Formula	Space group	Method	c-axis refractive index at 589 nm
Bi2AlF9	P21	ML-r2SCAN shifted to the HSE06 gap	1.7